Approximate values from a learned model for possibly hypothetical materials (not calculations).

CaAu3Ge (I4mm), (213) facet | ML-r²SCAN | E_ads(F) from r2SCAN: -1.57 eV
Mn3SiC2 (P6_3/mmc), (10-10) facet | ML-RPBE | energy of nitrogen adsorption with the revised Perdew–Burke–Ernzerhof (RPBE) functional: -0.29 eV
AlMo3N5 (Pmm2), (111) facet | ML-r²SCAN | DFT-r2SCAN CO adsorption energy: -1.99 eV
YScSe3 (C2), (201) facet | an ML model of the study of adsorption in HSE06+D4 (starting from r2SCAN's structures) | adsorption energy of fluorine from HSE06 with the D4 dispersion correction: -0.41 eV
Ca12Cu6In (Im-3), (100) facet | an ML model of the study of adsorption in HSE06+D4 (starting from r2SCAN's structures) | adsorption energy of oxygen from HSE06 with the D4 dispersion correction: -2.78 eV
TiFe40Ru7 (P-42m), (001) facet | ML-RPBE | energy of carbon adsorption with the revised Perdew–Burke–Ernzerhof (RPBE) functional: 1.15 eV
Mg2Cu6As5 (I4/mmm), (101) facet | ML-RPBE | adsorption energy of CH3 calculated with the RPBE functional: 0.80 eV
HfTa3Pd2 (P-3m1), (0001) facet | an ML model of the study of adsorption in HSE06+D4 (starting from r2SCAN+rVV10's structures) | E_ads of CO (HSE06+D4): -2.21 eV
La2Fe3 (Cmce), (010) facet | an ML model of the study of adsorption in HSE06 (starting from r2SCAN's structures) | ΔE_ads(CO) at the HSE06 level: -2.31 eV
Ni3InAg (Pm-3m), (110) facet | an ML model of the study of adsorption in HSE06+D4 (starting from r2SCAN's structures) | adsorption energy of sulfur from HSE06 with the D4 dispersion correction: -2.26 eV
In5Ru2Au3 (Fd-3m), (100) facet | ML-RPBE | energy of carbon adsorption with the revised Perdew–Burke–Ernzerhof (RPBE) functional: 3.48 eV
Cr2Rh (Fd-3m), (110) facet | an ML model of the study of adsorption in HSE06+D4 (starting from r2SCAN's structures) | adsorption energy of nitrogen from HSE06 with the D4 dispersion correction: -2.19 eV
NdYMg6 (P-43m), (100) facet | ML-RPBE | energy of hydrogen adsorption with the revised Perdew–Burke–Ernzerhof (RPBE) functional: -0.56 eV
Sc4N (Pm-3m), (100) surface | ML-BEEF-vdW, on RPBE's structures | energy of adsorption E_ad of hydrogen at the BEEF-vdW level: -0.85 eV
Cs5SbO5 (Pna2_1), (110) facet | ML-RPBE | adsorption energy of CO calculated with the RPBE functional: -0.88 eV
Mn2NiPd5 (I4/mmm), (001) surface | an ML model of the study of adsorption in HSE06+D4 (starting from r2SCAN's structures) | adsorption energy of sulfur from HSE06 with the D4 dispersion correction: -2.10 eV